| formula | space group | method | hole eff. mass [m_0] |
|---|---|---|---|
| Cr$_2$HfNiO$_6$ | P1 | ML-r2SCAN+U | 8 |